Machine-learning estimates, not calculations

{"compound": "P-62m Pd2Si(0001) on P63/mmc Tb(0001)", "method": "ML-predicted r2SCAN+rVV10", "W_sep [J/m2]": 3.75}
{"compound": "orthorhombic BaI2(001)/rhombohedral InF3(0001) interface", "method": "ML-predicted r2SCAN+rVV10", "W_sep [J/m2]": 0.62}